Estimates, from a fitted model

For each compound: ML-estimated a lattice parameter [ångströms]; ML-estimated volume per atom [Å³]; ML-estimated thermal conductivity κ [W/(cm K)]; ML-estimated θ_D [K]
Sr3Ga2P6H6O18 (R-3) = 9.46 12.4 0.0182 384
Li2PdH6 (Fm-3m) = 6.60 8.3 0.0329 418
Ce4InPt (F-43m) = 11.13 30 0.0099 161
SrRu6Pb6 (P6/mmm) = 7.19 21 0.0463 220
Eu3.8Sc0.2Br6O (P6_3mc) = 9.71 28 0.0080 172
Ge0.94Sr0.06Te (Fm-3m) = 5.976 28 0.0178 232
Cs2MnBr6 (Fm-3m) = 10.15 34 0.0054 116
LaSr3P3 (P63/mmc) = 7.42 28 0.0142 283
NaTmF4 (P-6) = 6.159 12.3 0.0381 365
Ba2CoLi2(SeS)2 (I4/mmm) = 4.962 23 0.0127 254
Sr2Ti7O16 (R-3) = 7.28 11.4 0.0200 567
Li2Ca2W3O12 (P2_13) = 8.42 13.1 0.0217 344
Mn3Cu0.3Ga0.7N0.91 (Pm-3m) = 4.167 11.9 0.056 441
Fe0.92In2S3.8O0.2 (Fd-3m) = 11.48 22 0.0197 274
K2ZnO2 (I4/mmm) = 4.445 18.1 0.0247 304
MgTb2S4 (Fd-3m) = 11.20 24 0.0284 277
Cu(BiO3)2 (P4_2/mnm) = 4.741 12.7 0.070 344
Y3P5O12 (I-43m) = 10.73 14.4 0.0408 412
Co2MnSn0.77Sb0.23 (Fm-3m) = 6.088 13.5 0.297 367
Ag2Sc3SbS8 (R-3m) = 9.34 21 0.0119 274
Zr4CoBi2 (I4/mcm) = 10.76 22 0.060 250
Rb2Sr2NiS2O2 (I4/mmm) = 5.043 23 0.0137 221
Tb3Zr62Si14 (Im-3m) = 9.44 22 0.0419 317
Fe2PbSm2 (P4/mbm) = 7.98 22 0.0345 214